Surrogate-model predictions

Si (Fd-3m), Zr atom at an interstitial site carrying total charge +1, diamond-cubic; ML-estimated HSE06; diffusion barrier: 2.36 eV
ZrO2, diffusing Sb interstitials carrying total charge -1, tetragonal; surrogate r2SCAN; migration barrier: 0.9 eV
α-Al2O3, complex of beryllium substituting for aluminum and an Y_Al substitution; surrogate HSE06; binding energy with pair and constituents neutral: 0.51 eV
wurtzite AlN, gallium in place of one aluminum atom next to a carbon atom at an interstitial site; ML-estimated HSE06; binding energy (positive if they attract) (Ga_Al(0) + C_i(-1) → Ga_Al–C_i(-1)): 0.15 eV
GaAs (F-43m), Fe in interstitial configuration in the 0 charge state, zinc-blende; ML-predicted HSE06; migration barrier: 0.51 eV
β-Si3N4, Sb_Si-Si_N pair; ML-estimated HSE06; E_B (neutral): 4.15 eV
β-Ga2O3, one Li atom in an interstitial position immediately neighbouring interstitial Li; ML-estimated HSE06; pair binding energy (Li_i(+1) + Li_i(+1) → Li_i–Li_i(+2)): -0.19 eV
polar orthorhombic HfO2, Mn on the Hf sublattice and a single Te atom replacing O on neighbouring sites; estimated HSE06; complex binding energy, Mn_Hf(+1) + Te_O(+2) → Mn_Hf–Te_O(+3): 1.78 eV
cubic Y2O3 (Ia-3), interstitial K atom with one S atom in place of a host O atom as its nearest neighbour; ML-HSE06 (remark: shallow levels aren't counted); 0/-1 level relative to the VBM: 5.39 eV
alpha-quartz SiO2, C_Si substitution next to Li substituting for Si; ML-HSE06; charge-conserving binding energy for C_Si(+1) + Li_Si(+1) → C_Si–Li_Si(+2): 1.22 eV
rutile TiO2, interstitial O beside a La_Ti substitution; ML-estimated HSE06 (remark: shallow levels aren't counted); transition level above valence band (+1/0): 0.72 eV
rutile SnO2, F on O's site next to Mo on Sn's site; ML-predicted HSE06 (remark: shallow levels aren't counted); +3/+2 thermodynamic level (from VBM): 1.61 eV
hexagonal La2O3, one Ga atom in place of a host La atom next to the Cl_O substitutional defect; surrogate HSE06 (remark: shallow levels aren't counted); +4/+3 thermodynamic level below the CBM: 5.15 eV
3C-SiC, complex of substitutional Br on the Si sublattice and the C vacancy; ML-predicted HSE06 (remark: shallow levels aren't counted); transition level above valence band (+2/+1): 1.08 eV
bixbyite In2O3, C interstitial [-2]; ML-predicted HSE06; hopping barrier for long-range diffusion: 1.93 eV
crystalline InGaZnO4, with Ga and Zn ordered in rows, nearest-neighbour configuration of a single Ti atom replacing In and As substituting for O; surrogate HSE06; fixed-charge binding energy (q = +6): -1.09 eV
fluorite CeO2, Ge-on-Ce substitution next to one Al atom in place of a host Ce atom; estimated HSE06; complex binding energy, Al_Ce(+1) + Ge_Ce(+1) → Al_Ce–Ge_Ce(+2): 0.66 eV
zinc-blende CdTe, Mn on Cd's site next to interstitial Be; estimated HSE06; energy lowering upon pairing, Mn_Cd(0) + Be_i(+2) → Mn_Cd–Be_i(+2): 0.32 eV
MgO (Fm-3m), extra, interstitial Cr atom beside Sc on the Mg site; estimated HSE06; pair binding energy (Sc_Mg(+1) + Cr_i(0) → Sc_Mg–Cr_i(+1)): 0.42 eV
AlAs (F-43m), migration of interstitial Ge, zinc-blende, charge +2; ML-predicted r2SCAN; migration barrier: 1.32 eV
bulk 2H-MoS2, diffusing Al interstitials in the +3 charge state; ML-estimated r2SCAN; hopping barrier for long-range diffusion: 1.26 eV
rhombohedral LiTaO3, interstitial N atoms with charge -1; estimated r2SCAN; diffusion barrier: 0.88 eV
diamond-cubic Ge, complex of tellurium at a germanium site and a germanium vacancy; ML-estimated HSE06; stabilization energy of the pair in Te_Ge(+2) + v_Ge(-1) → Te_Ge–v_Ge(+1): 1.75 eV
ZB InP, Ga occupying one P site directly beside one Ga atom in place of a host P atom; ML-estimated HSE06; reaction energy gain for Ga_P(-1) + Ga_P(-1) → Ga_P–Ga_P(-2): 0.32 eV
zinc-blende ZnSe, substitutional Te on the Se site adjacent to a single Hf atom replacing Zn; estimated HSE06 (remark: shallow levels aren't counted); E(+2/0) − E_VBM: 1.97 eV
zinc-blende GaP, Co interstitial [0]; ML-r2SCAN; long-range migration barrier: 0.46 eV
LaAlO3, diffusing Cr interstitials, q = 0, rhombohedral; surrogate r2SCAN; migration enthalpy: 1.46 eV
GaN (P63mc), interstitial Sc atom [+3], wurtzite; ML-HSE06; long-range migration barrier: 1.73 eV